Estimates, from a fitted model

For each compound: ML-estimated elastic constant c44 [GPa]; ML-estimated hardness H [GPa]
Mg2Ge0.9Co0.1 is 43.9 4.80
Be0.4Ni0.6 is 116 5.9
Ge0.8Sn0.2 is 46.6 5.1
Be0.142In0.8361Si0.0727Pd2.9492 is 72 3.50
Pd-V compound PdV (Pm-3m, no. 221) is 114 3.80
KHf2F9 (potassium hafnium fluoride) is 13.3 2.79
Ag6Zr3Na2S6O28 is 23.9 2.86
Li-Pd compound Li0.85Pd0.15 is 13.4 0.57